A fitted model's guesses for materials that may not exist (not simulated directly):

With ML-r2SCAN, we obtain for the interface between Sb3Sc and amorphous ZrO2 (remark: a learned potential made the glass) an unrelaxed work of separation of 1.75 J/m^2.